Estimates, from a fitted model

Columns: ML-estimated enthalpy of formation [eV/atom]; ML-estimated average atomic volume [Å³]; ML-estimated highest phonon frequency [cm⁻¹]
B1.76Fe0.24O3 -2.55 9.7 1543
YAs2 -1.05 22 237
GaFe5Ge2Rh4 -0.34 13.3 292
Mg3CrC2O10 -2.21 11.5 1641
KLiF2 -3.07 13.7 333
Na0.98Li0.02NO3 -0.98 12.5 1388
HfBi -0.44 25 168
Pb0.56Ba0.44I3.1 -0.96 44 136